Estimated by a model fitted to DFT

α-Al2O3 (R-3c), C substituting for Al adjacent to substitutional Li on the Al site by surrogate HSE06 -> binding energy of the pair in charge state -2 0.59 eV
rutile GeO2, Be-on-Ge substitution immediately neighbouring one Co atom in an interstitial position by estimated HSE06 -> binding energy (positive if they attract) (Be_Ge(-1) + Co_i(+2) → Be_Ge–Co_i(+1)) 3 eV
monoclinic ZrO2 (P21/c), nearest-neighbour configuration of substitutional Mo on the Zr site and the Zr monovacancy by surrogate HSE06 -> binding energy of the +2 complex 0.14 eV
β-Ga2O3, Mg-on-Ga substitution in the first coordination shell of Te on the O sublattice by ML-estimated HSE06 -> charge-conserving binding energy for Mg_Ga(0) + Te_O(+4) → Mg_Ga–Te_O(+4) 1.95 eV
rhombohedral LaAlO3, hafnium atom occupying an aluminum site paired with tungsten at an aluminum site by surrogate HSE06 -> complex binding energy for total charge +1 0.18 eV
β-Si3N4, niobium on the silicon site next to substitutional tin on the silicon sublattice by ML-estimated HSE06 -> association energy for Nb_Si(-1) + Sn_Si(0) → Nb_Si–Sn_Si(-1) 0.74 eV
Si-I, substitutional N on the Si sublattice paired with substitutional Na on the Si sublattice by ML-estimated HSE06 -> binding energy for N_Si(0) + Na_Si(-1) → N_Si–Na_Si(-1) 2.13 eV
3C-SiC, Cl on C's site next to P on Si's site by ML-predicted HSE06 -> binding energy with the Fermi level at the valence band's top -2.1 eV
wurtzite GaN, P on N's site next to interstitial Cu by ML-predicted HSE06 -> binding energy for P_N(0) + Cu_i(-1) → P_N–Cu_i(-1) 0.49 eV
2H-WSe2, complex formed by vanadium at an interstitial site and Al incorporated on the W sublattice by ML-hybrid DFT (HSE06) -> binding energy E_b for Al_W[2-] + vanadium_i[2+] -> (Al_W-vanadium_i)[0] (isolated defects minus complex) 2.07 eV
hexagonal La2O3, Si occupying one La site in the first coordination shell of In on the La sublattice by estimated HSE06 -> binding energy associated with In_La(-2) + Si_La(-1) → In_La–Si_La(-3) 0.33 eV
Hf0.5Zr0.5O2 in hafnia's polar orthorhombic form, with Hf and Zr in alternate (001) planes, first-neighbour pair formed by one Sr atom in place of a host Hf atom and the Zr vacancy by ML-estimated HSE06 -> binding energy (positive if they attract) (Sr_Hf(-2) + v_Zr(-2) → Sr_Hf–v_Zr(-4)) 0.48 eV